Estimates, from a fitted model

# ML-estimated refraction index; ML-estimated melting point T_m [K]; ML-estimated enthalpy of formation ΔH_f [eV/atom]
Ga$_5$Fe$_3$Bi$_8$O$_{24}$ 2.37 1300 -1.61
PbIn$_6$Se$_{10}$ [P3$_2$21] 2.82 1100 -0.61
Ba$_2$H$_2$GeO$_5$ 1.74 1300 -2.32
Ba$_{1.7068}$Sr$_{0.0172}$H$_{2.447}$Br 1.99 1100 -1.23
SrEuAl3O7 [Cmm2] 1.72 2100 -3.46
Ta$_9$Pb$_{12}$O$_{20}$Cl$_{29}$ 2.13 980 -1.92
Na$_3$MoS$_3$FO [Pca2$_1$] 1.90 850 -1.62
MnGeP2 3.59 1200 -0.26
KEuSe2 2.27 1400 -1.81
Zn$_{1.002}$Se$_{0.97}$Sb$_{0.0056}$As$_{0.0224}$ 2.50 1700 -0.83
Mg$_2$CO$_4$ 1.63 1600 -2.56
NaP$_2$O$_9$Cl 1.46 560 -1.51
LiZnCl3 1.67 570 -1.69
SrAgF3 [Pnma] 1.54 1100 -2.89
Rb$_4$La$_3$F$_{13}$ 1.46 1200 -3.88
Be$_{0.1477}$Co$_{0.4432}$Cd$_{0.277}$Sr$_{0.132}$F$_2$ 1.48 1100 -2.76
Pr$_3$In$_3$P$_2$PtO$_{16}$ 1.92 1800 -2.61
Ta2Mn2O7 2.16 1900 -2.77
MgSnGe2O7 1.76 1800 -2.18
AgP$_{1.97}$Si$_{0.03}$ 3.71 1000 -0.07
BrH$_4$ClO$_4$ 1.61 270 -0.32
Ba$_{0.64}$Sr$_{0.36}$SnF$_4$ [P4/nmm] 1.72 870 -3.24
Ca$_{0.35}$Eu$_{0.0495}$Sr$_{0.2805}$Ba$_{0.32}$F$_2$ 1.43 1500 -4.20
Ho2Se4O11 1.87 1000 -1.88